Machine-learning estimates, not calculations

When VB$_2$ (10$\bar{1}$1) on top of PaIr$_3$ (100) is calculated with estimated r²SCAN+rVV10, the work of separation (WoS) is 4.28 J m⁻².
We ran estimated r²SCAN+rVV10 on Pd (111) on top of cubic CdSe (111)A (remark: this method failed a lab check: work of separation) and found that its work of separation (WoS) is 1.77 J m⁻².
When Co$_2$MnAl (100) on top of Cu$_2$CdSnS$_4$ (001) is calculated with estimated r²SCAN+rVV10 (remark: this method failed a lab check: work of separation), the work of separation (WoS) is 2.16 J m⁻².
We ran estimated r²SCAN+rVV10 on Al (111) on top of scheelite-structured LiYF$_4$ (101) (remark: this method failed a lab check: a work of adhesion's change between two substrates) and found that its interfacial cleavage energy is 0.39 J m⁻².
When FePt (101) on top of CoAl (100) is calculated with estimated r²SCAN+rVV10, the work of separation (WoS) is 4.44 J m⁻².
When Cmcm Zr3AlN(021) on Pbca PdSe2(001) is calculated with estimated r²SCAN+rVV10 (remark: this method failed a lab check: work of separation), the work of separation (WoS) is 2.75 J m⁻².
When YMg (111) on top of BaS (100) is calculated with estimated r²SCAN+rVV10 (remark: this method failed a lab check: work of separation), the work of separation (WoS) is 1.07 J m⁻².
When Te$_2$O$_5$ (10$\bar{1}$) on top of RbTbS$_2$ (10$\bar{1}$4) is calculated with estimated r²SCAN+rVV10, the work of separation (WoS) is 0.97 J m⁻².
When PtSn$_2$ (110) on top of Ag$_2$F (10$\bar{1}$0) is calculated with estimated r²SCAN+rVV10, the work of separation (WoS) is 1.26 J m⁻².
When La (001) on top of B-terminated aluminium diboride-structured ZrB$_2$ (0001) is calculated with estimated r²SCAN+rVV10 (remark: this method has passed no lab check, and failed one on pairs that react), the interfacial cleavage energy is 4.49 J m⁻².
When In (110) on top of Ga$_3$PO$_7$ (11$\bar{2}$0) is calculated with estimated r²SCAN+rVV10 (remark: this method failed a lab check: work of separation), the work of separation (WoS) is 1.56 J m⁻².
We ran estimated r²SCAN+rVV10 on Pnma Ru2Si(001) on P-3m1 Li2CeP2(0001) (remark: this method failed a lab check: work of separation) and found that its work of separation (WoS) is 1.47 J m⁻².